formula, symmetry, functional, remark, result
Mo(110) on B-ended NbB2(0001), -, ML-r2SCAN+rVV10, this method failed a lab check, work of separation 5.53 J/m²
solid solution of vanadium in tungsten at a temperature of 600 K, -, ML-DFT (r2SCAN), -, free energy of segregation to grain boundaries -0.18 eV
Bi3Mg2SbO9, Pna2_1, ML-DFT (r2SCAN), -, mean electron effective mass 0.83 m_e
FeCdTi4N4, P-31m, ML-DFT (r2SCAN), -, plasma frequency 2.73 eV